Predictions of a model fitted to DFT (not first-principles results):

AgMg (110)/ZrO$_2$ (110) (polar orthorhombic hafnia type) stack / ML-r2SCAN+rVV10 / spacing 2.00 Å
Sb (0001)/scheelite-type PbWO$_4$ (101) stack / ML-r2SCAN+rVV10 / spacing 2.98 Å
Bi (0001)/Sn-terminated orthorhombic perovskite-type SrSnO$_3$ (010) stack / ML-r2SCAN+rVV10 / spacing 2.23 Å
CuPd (110)/ruthenium diboride-type OsB$_2$ (110) stack / ML-r2SCAN+rVV10 / spacing 1.80 Å
Tl (0001)/ruthenium diboride-type RuB$_2$ (110) stack / ML-r2SCAN+rVV10 / spacing 2.33 Å
Ca(111) on MoSi2(101) (molybdenum disilicide structure) / ML-r2SCAN+rVV10 / spacing 2.01 Å
Tl (0001)/rock salt-type VN (110) stack / ML-r2SCAN+rVV10 / spacing 2.36 Å
Cu$_3$Au (111)/HfO$_2$ (210) (polar orthorhombic hafnia type) stack / ML-r2SCAN+rVV10 / spacing 1.91 Å
Zn(0001) on B-ended VB2(0001) (aluminium diboride structure) / ML-r2SCAN+rVV10 / spacing 2.22 Å
Ni (111)/molybdenum disilicide-type WSi$_2$ (001) stack / ML-r2SCAN+rVV10 / spacing 1.76 Å
CuZn (110)/TiO$_2$ (110) (rutile type) stack / ML-r2SCAN+rVV10 / spacing 1.78 Å
Cu3Au(111) on Ni2B(112) (CuAl2 structure) / ML-r2SCAN+rVV10 / spacing 1.53 Å
K (110)/lithium niobate-type LiTaO$_3$ (10$\bar{1}$0) stack / ML-r2SCAN+rVV10 / spacing 1.41 Å
Fe (110)/B-type pentoxide-type Ta$_2$O$_5$ (100) stack / ML-r2SCAN+rVV10 / spacing 1.63 Å
TiN (001)/wolframite-type MgWO$_4$ ($\bar{1}$11) stack / ML-r2SCAN+rVV10 / spacing 1.92 Å
V (110)/calcium hexaboride-type LaB$_6$ (111) stack / ML-r2SCAN+rVV10 / spacing 1.58 Å
Rh (111)/monoclinic tungsten trioxide-type WO$_3$ (001) stack / ML-r2SCAN+rVV10 / spacing 1.83 Å
Cu (001)/Fe2P-type Pd$_2$Si (11$\bar{2}$1) stack / ML-r2SCAN+rVV10 / spacing 1.75 Å
Ir (001)/rock salt-type KCl (001) stack / ML-r2SCAN+rVV10 / spacing 2.59 Å
Co (0001)/V-terminated A15-type V$_3$Si (001) stack / ML-r2SCAN+rVV10 / spacing 1.73 Å
Ni (111)/lithiophosphate-type Li$_3$PO$_4$ (110) stack / ML-r2SCAN+rVV10 / spacing 2.23 Å
Al(111) on Mo2N(101) (anti-anatase structure) / ML-r2SCAN+rVV10 / spacing 1.55 Å
Au (001)/zinc blende-type BP (110) stack / ML-r2SCAN+rVV10 / spacing 1.92 Å
Os(0001) on PdSi(111) (MnP structure) / ML-r2SCAN+rVV10 / spacing 1.90 Å
Pt$_3$Sn (111)/Ti-terminated orthorhombic perovskite-type CaTiO$_3$ (010) stack / ML-r2SCAN+rVV10 / spacing 2.22 Å
Cu(111) on ThO2(111) (fluorite structure) / ML-r2SCAN+rVV10 / spacing 2.16 Å
Ce (001)/CrB-type NbB (010) stack / ML-r2SCAN+rVV10 / spacing 2.40 Å
Pd (111)/α-MoB-type WB (112) stack / ML-r2SCAN+rVV10 / spacing 1.78 Å
Pb (111)/Al-terminated 312 MAX-type Ti$_3$AlC$_2$ (0001) stack / ML-r2SCAN+rVV10 / spacing 2.58 Å
NiAl (110)/BaO-terminated cubic perovskite-type BaSnO$_3$ (001) stack / ML-r2SCAN+rVV10 / spacing 2.56 Å
Os (0001)/scheelite-type CaMoO$_4$ (001) stack / ML-r2SCAN+rVV10 / spacing 1.98 Å
Na (110)/olivine-type BeAl$_2$O$_4$ (101) stack / ML-r2SCAN+rVV10 / spacing 1.23 Å